Neural-network predictions for known or invented materials

We ran ML-r2SCAN meta-GGA on Ti3GeO8 in I-42m and found that its strongest IR peak position is 448 cm-1. When Ba2SiSe3O in P21/m is calculated with ML-r2SCAN+rVV10 and r2SCAN, the strongest IR peak position is 776 cm-1. We ran ML-r2SCAN+U and HSE06 on ordered Ba0.25Sr1.75NbInO6 in P-1 and found that its strongest IR peak position is 360 cm-1. When ordered Mg0.5Zn0.5SiN2 in I-4 is calculated with ML-r2SCAN meta-GGA, the strongest IR peak position is 754 cm-1. We ran ML-r2SCAN+U and HSE06 on In2AlCrO6 in R3 and found that its strongest IR peak position is 461 cm-1. When HfSnO4 in P1 is calculated with ML-r2SCAN meta-GGA, the strongest IR peak position is 414 cm-1. We ran ML-r2SCAN+rVV10 and r2SCAN on Ba2Mg2Bi2Se in I4/mmm and found that its strongest IR peak position is 195 cm-1. We ran ML-r2SCAN meta-GGA on In6TeO12 in R-3 and found that its strongest IR peak position is 410 cm-1. When Ba3TiNb4O15 in Pc is calculated with ML-r2SCAN meta-GGA, the strongest IR peak position is 221 cm-1. We ran ML-r2SCAN+rVV10 and r2SCAN on Sr3TeO2 in P-3m1 and found that its strongest IR peak position is 257 cm-1. When La2Cu2O2TeS in P4mm is calculated with ML-r2SCAN meta-GGA, the strongest IR peak position is 313 cm-1. When CaP2 in P21/c is calculated with ML-r2SCAN meta-GGA, the strongest IR peak position is 214 cm-1. When C10H6CuN4CoS4 in P42/mmc is calculated with ML-r2SCAN+U+rVV10 and HSE06, the strongest IR peak position is 1701 cm-1. We ran ML-r2SCAN meta-GGA on YAlPbO5 in Pbam and found that its strongest IR peak position is 461 cm-1. When SrCo(PO4)2 in C2/m is calculated with ML-r2SCAN+U and HSE06, the strongest IR peak position is 962 cm-1. When KSc3(SeO4)2(OH)6 in R-3m is calculated with ML-r2SCAN+U and HSE06, the strongest IR peak position is 1363 cm-1. We ran ML-r2SCAN+U+rVV10 and HSE06 on Fr3Cs6Sr3Mn2Br19 in Cmc21 and found that its strongest IR peak position is 155 cm-1. We ran ML-r2SCAN meta-GGA on ordered Sr0.75Ca0.25PbO3 in Pm and found that its strongest IR peak position is 338 cm-1. We ran ML-r2SCAN and HSE06 on Ca2MgV2Ag3PO12 in P21/c and found that its strongest IR peak position is 855 cm-1. We ran ML-r2SCAN meta-GGA on K2ZnSi2O6 in C2221 and found that its strongest IR peak position is 942 cm-1. When Ba3PtSe2 in Immm is calculated with ML-r2SCAN+rVV10 and r2SCAN, the strongest IR peak position is 106 cm-1. We ran ML-r2SCAN meta-GGA on Nd2ScO3As in I4mm and found that its strongest IR peak position is 338 cm-1. When BaCoTeO5 in C2/c is calculated with ML-r2SCAN+U and HSE06, the strongest IR peak position is 483 cm-1. When K2YAcSe4 in P2/m is calculated with ML-r2SCAN+rVV10 and r2SCAN, the strongest IR peak position is 134 cm-1. When NaFe3(SeO4)2(OH)6 in R-3m is calculated with ML-r2SCAN+U and HSE06, the strongest IR peak position is 2004 cm-1. We ran ML-r2SCAN+rVV10 and r2SCAN on CsZn4P3 in P4/mmm and found that its strongest IR peak position is 186 cm-1. When Li2SbN3 in C2/m is calculated with ML-r2SCAN meta-GGA, the strongest IR peak position is 437 cm-1. When Ca2DyMoO6 in P21/c is calculated with ML-r2SCAN+U and HSE06, the strongest IR peak position is 458 cm-1. When Ge2PdO4 in Amm2 is calculated with ML-r2SCAN+U and HSE06, the strongest IR peak position is 655 cm-1. We ran ML-r2SCAN and HSE06 on FrCuPO4 in P21/c and found that its strongest IR peak position is 1026 cm-1. We ran ML-r2SCAN meta-GGA on CaZnO2 in R-3m and found that its strongest IR peak position is 276 cm-1. When BiAgSSe in P21 is calculated with ML-r2SCAN+rVV10 and r2SCAN, the strongest IR peak position is 111 cm-1.